Pd(110)/WO₃(001) stack by ML-r2SCAN+rVV10 with HSE06 band edges (remark: this method failed a lab check) => barrier height ΦBn -0.47 eV
Mg(0001)/Sr₃SiO₅(101) stack by ML-r2SCAN+rVV10 with HSE06 band edges (remark: this method failed a lab check) => barrier height ΦBn 1.64 eV